Surrogate-model predictions

Within ML-HSE06, interstitial Cr next to interstitial Ni in monoclinic ZrO2 (P21/c) is found to have a complex binding energy (positive = bound) for n-type limit, EF = Ec of 0.49 eV.
Ge on Si's site next to Na on Si's site in alpha-quartz SiO2 (P3221) was studied in estimated HSE06, where its complex binding energy (positive = bound) for Ge_Si⁰ + Na_Si²⁻ ⇌ (Ge_Si–Na_Si)²⁻ equals 0.23 eV.
Within estimated HSE06, the Ca_Hf-Naᵢ complex in monoclinic hafnium oxide (P2₁/c) is found to have a complex binding energy (positive = bound) for neutral defects of 4.49 eV.
The Ag_Si-Se_C complex in 3C-silicon carbide (F4̄3m) was studied in ML-HSE06, where its complex binding energy (positive = bound) for neutral defects equals 4.7 eV.
Cl on O's site next to Se on O's site in alpha-Al2O3 (R-3c) was studied in estimated HSE06 (remark: shallow levels aren't counted), where its (+/-) thermodynamic transition level above the valence band edge equals 7.6 eV.
Within ML-predicted HSE06, the Be_Ga-Sr_Ga complex in monoclinic gallium oxide is found to have a complex binding energy (positive = bound) for Be_Ga⁰ + Sr_Ga⁰ ⇌ (Be_Ga–Sr_Ga)⁰ of 1.29 eV.
N on Ge's site next to O on Ge's site in diamond-cubic Ge (Fd-3m) was studied in surrogate HSE06, where its complex binding energy (positive = bound) for EF = Ev + Eg/2 equals 2.46 eV.
Within estimated HSE06, the As_Si-Ge_Si complex in diamond cubic silicon (Fd3̄m) is found to have a complex binding energy (positive = bound) for EF = Ev + Eg/2 of -0.01 eV.
Within surrogate HSE06, the Mg_Ga-Y_Ga complex in zincblende gallium arsenide (F4̄3m) is found to have a complex binding energy (positive = bound) for n-type limit, EF = Ec of -0.01 eV.
Zn on Si's site next to interstitial Mn in beta-Si3N4 (P63/m) was studied in surrogate HSE06 (remark: shallow levels aren't counted), where its (+/0) thermodynamic transition level above the valence band edge equals 1.02 eV.